Machine-learning estimates for known or invented materials (not first-principles results)

| compound | theory | remark | result |
|---|---|---|---|
| glassy (SiO2)0.876(La2O3)0.124 | ML-hybrid DFT (HSE06) | a learned potential made the glass | predicted Eg including tail states 5.8 eV |
| glassy Ge21As15S64 (at.%) | ML-hybrid DFT (HSE06) | a learned potential made the glass | predicted Eg excluding tail states 3.0 eV |
| glassy Si0.59Al0.41O1.54N0.17 | ML-DFT (r2SCAN) | a learned potential made the glass | predicted Eg including tail states 4.0 eV |
| glassy Ga13Si40Te47 (at.%) | ML-r2SCAN+D3 | a learned potential made the glass | predicted Eg excluding tail states 1.3 eV |
| glassy In18Si14Te17S51 (at.%) | ML-r2SCAN+D3 | a learned potential made the glass | predicted Eg excluding tail states 1.7 eV |
| glassy Ge32As13Sb9Se46 (at.%) | ML-hybrid DFT (HSE06) | a learned potential made the glass | predicted Eg excluding tail states 1.8 eV |
| glassy (Al2O3)0.303(SiO2)0.485(Y2O3)0.212 | ML-DFT (r2SCAN) | a learned potential made the glass | predicted Eg including tail states 4.5 eV |
| glassy Si0.78Ta0.16Y0.06O1.84N0.14 | ML-hybrid DFT (HSE06) | a learned potential made the glass | predicted Eg including tail states 4.4 eV |